Surrogate-model predictions

We ran surrogate r2SCAN+rVV10 on CuAl(001) [C2/m] on top of PmPo(100) [Fm-3m] and found that its interfacial work of separation is 1.7 J/m2.
When TlI(010) [Cmcm] on top of MgB9N(0001) [R-3m] is calculated with surrogate r2SCAN+rVV10, the interfacial work of separation is 0.6 J/m2.
When La2GeI2(0001) [R-3m] on top of BaHBr(001) [P4/nmm] is calculated with surrogate r2SCAN+rVV10, the interfacial work of separation is 0.2 J/m2.
We ran surrogate r2SCAN+rVV10 on VB(010) [Cmcm] on top of ZnTe(110) [F-43m] (remark: this method failed a lab check: work of separation) and found that its interfacial work of separation is 2.2 J/m2.
We ran surrogate r2SCAN+rVV10 on ScAl3(100) [Pm-3m] on top of BaTe(100) [Fm-3m] (remark: this method failed a lab check: work of separation) and found that its interfacial work of separation is 0.5 J/m2.
When Pt2Si3(0001) [P6_3/mmc] on top of YOF(01-12) [R-3m] is calculated with surrogate r2SCAN+rVV10 (remark: this method failed a lab check: work of separation), the interfacial work of separation is 1.7 J/m2.
We ran surrogate r2SCAN+rVV10 on Co(10-10) [P6_3/mmc] on top of NiGe(011) [Pnma] and found that its interfacial work of separation is 2.9 J/m2.
We ran surrogate r2SCAN+rVV10 on Mg(10-11) [P6_3/mmc] on top of Ti2N(111) [P4_2/mnm] and found that its interfacial work of separation is 2.2 J/m2.
We ran surrogate r2SCAN+rVV10 on Sc(0001) deposited on MoO2(−101) (remark: this method has passed no lab check, and failed one on pairs that react) and found that its interfacial work of separation is 4 J/m2.
We ran surrogate r2SCAN+rVV10 on PrCd(111) [Pm-3m] on top of Li(111) [Im-3m] and found that its interfacial work of separation is 1.2 J/m2.
We ran surrogate r2SCAN+rVV10 on Ta(110) on Cu2O(111) (cuprite structure) (remark: this method failed a lab check: a work of adhesion's change between two substrates) and found that its interfacial work of separation is 3.6 J/m2.
When NbAu2(11-20) [P6/mmm] on top of Cu15Si4(110) [I-43d] is calculated with surrogate r2SCAN+rVV10, the interfacial work of separation is 3.3 J/m2.